Estimated by a model fitted to DFT

At the ML-predicted r2SCAN+rVV10 level, the Nb2O5(100)/LiTa3O8(110) interface shows an ideal work of separation (W_sep) of 0.35 J/m2.

At the ML-predicted r2SCAN+rVV10 level, the Ga(010)–rhombohedral MoB2-structured MoB2(10−14) interface (remark: this method has passed no lab check, and failed one on pairs that react) shows a separation work of 2.64 J/m2.

At the ML-predicted r2SCAN+rVV10 level, Pm-3m HoRh(110) on P21/m HfSe3(001) (remark: this method failed a lab check: work of separation) shows an ideal work of separation (W_sep) of 1.8 J/m2.

According to ML-predicted r2SCAN+rVV10, the In(101)/RbSmO2(10-11) interface (remark: this method failed a lab check: work of separation) has an ideal work of separation (W_sep) of 0.44 J/m2.

According to ML-predicted r2SCAN+rVV10, the CdBr2(0001)/GaAs(111)B interface has an ideal work of separation (W_sep) of 0.23 J/m2.

At the ML-predicted r2SCAN+rVV10 level, the Zr2InN(0001)/PbSe(111) interface (remark: this method failed a lab check: work of separation) shows an ideal work of separation (W_sep) of 1.94 J/m2.

According to ML-predicted r2SCAN+rVV10, P42/mnm MoO2(001) on Fm-3m KCl(100) (remark: this method failed a lab check: work of separation) has an ideal work of separation (W_sep) of 0.53 J/m2.

At the ML-predicted r2SCAN+rVV10 level, the IrO2(100)/CuGaSe2(110) interface (remark: this method failed a lab check: work of separation) shows an ideal work of separation (W_sep) of 1.36 J/m2.

According to ML-predicted r2SCAN+rVV10, the Hf(0001)–WC-terminated ζ-Fe2N-structured W2C(110) interface (remark: this method has passed no lab check, and failed one on pairs that react) has a separation work of 5.26 J/m2.

At the ML-predicted r2SCAN+rVV10 level, the hexagonal Co(0001)/Sc2S3(001) interface (remark: this method failed a lab check: work of separation) shows an ideal work of separation (W_sep) of 1.47 J/m2.

According to ML-predicted r2SCAN+rVV10, the LaZn(110)/Lu2O3(110) interface (remark: this method failed a lab check: work of separation) has an ideal work of separation (W_sep) of 2.14 J/m2.

At the ML-predicted r2SCAN+rVV10 level, the Mo3Si(100)/PbSe(100) interface (remark: this method failed a lab check: work of separation) shows an ideal work of separation (W_sep) of 2.03 J/m2.

According to ML-predicted r2SCAN+rVV10, the CuSe2(001)/PdCu3(110) interface has an ideal work of separation (W_sep) of 2.11 J/m2.

At the ML-predicted r2SCAN+rVV10 level, the Ni(111)/Ca3AsN(110) interface (remark: this method failed a lab check: work of separation) shows an ideal work of separation (W_sep) of 1.54 J/m2.

According to ML-predicted r2SCAN+rVV10, the Ru(0001)/Rh(110) interface has an ideal work of separation (W_sep) of 4.71 J/m2.

At the ML-predicted r2SCAN+rVV10 level, the AgScO2(01-12)/YPtSb(110) interface shows an ideal work of separation (W_sep) of 1.69 J/m2.

According to ML-predicted r2SCAN+rVV10, I4/m Nb5Se4(100) on I4/mcm RbN3(112) (remark: this method failed a lab check: work of separation) has an ideal work of separation (W_sep) of 0.29 J/m2.

At the ML-predicted r2SCAN+rVV10 level, Ibam Ti6Ge5(110) on Fd-3m LaNi2(111) shows an ideal work of separation (W_sep) of 3.01 J/m2.

According to ML-predicted r2SCAN+rVV10, the Li(110)/B13C2(0001) interface has an ideal work of separation (W_sep) of 3.09 J/m2.

According to ML-predicted r2SCAN+rVV10, the Ge(111)/RbYS2(11-20) interface has an ideal work of separation (W_sep) of 0.99 J/m2.

At the ML-predicted r2SCAN+rVV10 level, the SiC(100) [F-43m]/AlInP2(001) [zincblende (100)] interface shows an ideal work of separation (W_sep) of 2.22 J/m2.

At the ML-predicted r2SCAN+rVV10 level, the HoTe(100)/YN(100) interface (remark: this method failed a lab check: work of separation) shows an ideal work of separation (W_sep) of 0.78 J/m2.

At the ML-predicted r2SCAN+rVV10 level, the HoAs(100)/TiC(100) interface shows an ideal work of separation (W_sep) of 1.18 J/m2.

At the ML-predicted r2SCAN+rVV10 level, the LaGaO3(001)/PrBr3(10-11) interface shows an ideal work of separation (W_sep) of 0.79 J/m2.

According to ML-predicted r2SCAN+rVV10, the Mn2Au(001)/Cs2ZrCl6(100) interface (remark: this method failed a lab check: work of separation) has an ideal work of separation (W_sep) of 0.2 J/m2.

At the ML-predicted r2SCAN+rVV10 level, the BaNbO3(100)/ZnGa2Se4(001) interface (remark: this method failed a lab check: work of separation) shows an ideal work of separation (W_sep) of 1.75 J/m2.

At the ML-predicted r2SCAN+rVV10 level, the HfW2(110)/LaGaO3(100) interface (remark: this method failed a lab check: work of separation) shows an ideal work of separation (W_sep) of 3.17 J/m2.

At the ML-predicted r2SCAN+rVV10 level, the BeTe(111)A/Li2Te(111) interface shows an ideal work of separation (W_sep) of 0.48 J/m2.

According to ML-predicted r2SCAN+rVV10, Fe(110) on Y-ended YB2(0001) (aluminium diboride structure) (remark: this method has passed no lab check, and failed one on pairs that react) has a separation work of 3.24 J/m2.

According to ML-predicted r2SCAN+rVV10, the Co2FeAl(111)/MgGeAs2(110) interface (remark: this method failed a lab check: work of separation) has an ideal work of separation (W_sep) of 2.58 J/m2.

At the ML-predicted r2SCAN+rVV10 level, the IrO2(110)/SrTiO3(110) interface (remark: this method failed a lab check: work of separation) shows an ideal work of separation (W_sep) of 1.36 J/m2.

According to ML-predicted r2SCAN+rVV10, Fm-3m Co2MnSi(110) on P63/mmc BN(0001) (remark: this method failed a lab check: work of separation) has an ideal work of separation (W_sep) of 0.42 J/m2.